Rough figures, taken from calculations and perturbed at random.

For a vertical BiOCl/HfSe<sub>3</sub> heterostructure of monolayers (remark: this method failed a lab check: barrier for holes), the valence band step from BiOCl to HfSe<sub>3</sub> at the approximate r2SCAN+rVV10 with HSE06 band edges level of theory is 2.30 eV.
The approximate HSE06 with spin–orbit coupling result for the conduction band step from ZnSe<sub>0.875</sub>Te<sub>0.125</sub> to Hg<sub>0.25</sub>Mg<sub>0.75</sub>S of the ZnSe<sub>0.875</sub>Te<sub>0.125</sub>/Hg<sub>0.25</sub>Mg<sub>0.75</sub>S heterojunction grown on InP(001) is about -0.19 eV.
Using approximate r2SCAN+rVV10 with HSE06 band edges, we find that the φ<sub>Bn</sub> for 1L-MoSi<sub>2</sub>N<sub>4</sub> in contact with In (001) (remark: this method failed a lab check: a barrier's change between two contacts, against spectra) is 0.4 eV.
Based on approximate r2SCAN+rVV10 with HSE06 band edges, the valence band step from Mg(OH)<sub>2</sub> to SnSb<sub>2</sub>Te<sub>4</sub> for Mg(OH)2 on SnSb2Te4 (remark: this method failed a lab check: barrier for holes) is estimated at about 0.5 eV.
Here the segregation energy relative to the bulk for substitutional Ga on Ge site 5 of plane 5, with 3 Ge and 1 Si nearest neighbors, in wide sample 3 of an amorphous Ti<sub>0.50</sub>(Si,Ge)0.50 contact to Si<sub>0.5</sub>Ge<sub>0.5</sub> is given by approximate HSE06 with spin–orbit coupling as about -0.52 eV.
We consider O-vacancy-assisted migration of O-site F in zircon-type ZrSiO<sub>4</sub> (3+ charge state) (remark: The r2SCAN search in 324 sites also met a path whose top is at only about 2.3 eV), for which the approximate r2SCAN highest transition state energy for dopant hopping is about 2.86 eV.
Going by approximate HSE06, the highest transition state energy for dopant hopping for O migration by the vacancy mechanism in BN (F-43m, zinc-blende, on N's site, paired with a vacancy of N, charge +2) (remark: The guest and the vacancy have formal charges of one sign, so they may repel, and be kept together only by the definition) should be 5.47 eV.
[approximate r2SCAN+rVV10 with HSE06 band edges] The conduction band step from Rb<sub>2</sub>CaH<sub>4</sub> to PbTe for Fm-3m PbTe(100) on I4/mmm Rb2CaH4(001) is about -2.78 eV.
Density functional theory with approximate HSE06 puts the interstitial site energy in the bulk-like region of Si, referenced to the main interfacial site for interstitial H at the Si/Si<sub>0.75</sub>Ge<sub>0.25</sub>(001) interface (1.66×10¹⁴ cm⁻²) (remark: the alloy is an ordered stand-in) at about 0.0 eV.
In the case of Si0.53125Ge0.46875/Si on Si0.75Ge0.25(110), the valence band step from Si to Si<sub>0.53125</sub>Ge<sub>0.46875</sub> from approximate HSE06 with spin–orbit coupling is about 0.36 eV.
Estimated work of separation for Sc<sub>3</sub>InN (111) [Pm-3m] deposited on Ge<sub>4</sub>As<sub>2</sub>Te<sub>7</sub> (0001) [R-3m] (remark: this method failed a lab check: work of separation) (approximate r2SCAN+rVV10): 1.47 J m-2.
With the approximate r2SCAN+rVV10 with HSE06 band edges functional, the conduction band step from PtSTe to GeH for a vertical GeH/PtSTe heterostructure of monolayers works out to 0.58 eV.
For interstitial Cl at the Al<sub>0.25</sub>Ga<sub>0.75</sub>N/GaN(0001) interface (2.85×10¹⁴ cm⁻²) (remark: a nearly equal site gives another shift), we find the approximate r2SCAN ΔE (main interface site → interstitial site in bulk GaN) to be about 0.07 eV.
The short answer is that the approximate r2SCAN valence band step from Si to Si<sub>0.5</sub>Ge<sub>0.5</sub> for the Si<sub>0.5</sub>Ge<sub>0.5</sub>-on-Si(110) heterojunction (remark: the alloy is an ordered stand-in) is about 0.51 eV.
For reference, the approximate HSE06 E<sub>mig</sub> within the (0 0 1) plane for Al<sub>i</sub> diffusion in wurtzite ZnO (3+ charge state) (remark: In r2SCAN a form with the displaced host atom further from the guest, or the host further rearranged, lies up to 0.3 eV below the lowest compact form) is 1.93 eV.
